Estimates for ideal, clean interfaces

surrogate r2SCAN+rVV10 run on RuAl(110) coating on Al-ended Ti3AlC2(0001) (remark: this method has passed no lab check, and failed one on pairs that react) finished: work of separation = 4.07 J/m²
surrogate r2SCAN+rVV10 run on film of Ni3Se2(10-11) on Co2MnGa(110) finished: work of separation = 2.06 J/m²
surrogate r2SCAN+rVV10 run on P4/mbm YB4(100) on P-3m1 La2O2S(0001) (remark: this method failed a lab check: work of separation) finished: work of separation = 1.45 J/m²
surrogate r2SCAN+rVV10 run on P-3m1 La2O2Se(0001) on P-3m1 SrMg2N2(10-11) finished: work of separation = 0.75 J/m²
surrogate r2SCAN+rVV10 run on film of V3Sb(100) on MnF2(100) (remark: this method failed a lab check: work of separation) finished: work of separation = 1.77 J/m²
surrogate r2SCAN+rVV10 run on film of SrPd5(0001) on ZrSe3(001) (remark: this method failed a lab check: work of separation) finished: work of separation = 1.57 J/m²
surrogate r2SCAN+rVV10 run on Pnma Nb2C(201) on P63/mcm Hf5Ge3(10-11) finished: work of separation = 4.11 J/m²
surrogate r2SCAN+rVV10 run on TiN(001) coating on ZrSiO4(101) (remark: this method failed a lab check: a work of adhesion's change between two substrates) finished: work of separation = 1.26 J/m²
surrogate r2SCAN+rVV10 run on film of BaZnO2(10-12) on AlInAs2(100) [zincblende (110)] finished: work of separation = 2.1 J/m²
surrogate r2SCAN+rVV10 run on film of Sb(0001) on TmTl(111) finished: work of separation = 1.64 J/m²
surrogate r2SCAN+rVV10 run on Pnnm CuSe2(101) on Pm-3m CoAl(110) finished: work of separation = 1.95 J/m²
surrogate r2SCAN+rVV10 run on P6/mmm YSi2(10-11) on F-43m YNiSb(110) (remark: this method failed a lab check: work of separation) finished: work of separation = 1.78 J/m²
surrogate r2SCAN+rVV10 run on P-3m1 Cs2PtC2(10-10) on Fd-3m MgIn2S4(100) finished: work of separation = 0.48 J/m²
surrogate r2SCAN+rVV10 run on P63/mmc Ti2GaN(0001) on Fm-3m Na2S(111) (remark: this method failed a lab check: work of separation) finished: work of separation = 0.65 J/m²
surrogate r2SCAN+rVV10 run on film of ZrTe2(0001) on Al2TiO5(011) (remark: this method failed a lab check: work of separation) finished: work of separation = 0.2 J/m²
surrogate r2SCAN+rVV10 run on Ce(111) coating on Ta2O5(100) (remark: this method failed a lab check: a work of adhesion's change between two substrates) finished: work of separation = 1.98 J/m²
surrogate r2SCAN+rVV10 run on film of HfN(100) on La2SiO5(010) (remark: this method failed a lab check: work of separation) finished: work of separation = 1.28 J/m²
surrogate r2SCAN+rVV10 run on film of Y5Ge3(0001) on TaN(10-10) [P-6m2] finished: work of separation = 1.92 J/m²
surrogate r2SCAN+rVV10 run on film of LaMg(110) on SrCN2(01-12) (remark: this method failed a lab check: work of separation) finished: work of separation = 1.09 J/m²
surrogate r2SCAN+rVV10 run on Fm-3m Ca(110) on P4/mmm MnPd(001) finished: work of separation = 2.4 J/m²
surrogate r2SCAN+rVV10 run on film of SrAu2O4(110) on CaI2(0001) finished: work of separation = 0.51 J/m²
surrogate r2SCAN+rVV10 run on film of Cu(100) on Y3Ge5(011) finished: work of separation = 2.4 J/m²
surrogate r2SCAN+rVV10 run on film of Ni2In3(01-11) on Dy(10-10) finished: work of separation = 2.49 J/m²
surrogate r2SCAN+rVV10 run on Pm-3m LaSn3(110) on R-3c GaF3(01-12) (remark: this method failed a lab check: work of separation) finished: work of separation = 1.06 J/m²